ML-DFT (r2SCAN) gives amorphous Si-Ca-O-N (cation ratio Si:Ca = 91:9, N/(N+O) = 0.14) (remark: a learned potential made the glass) a static dielectric constant of 5.27.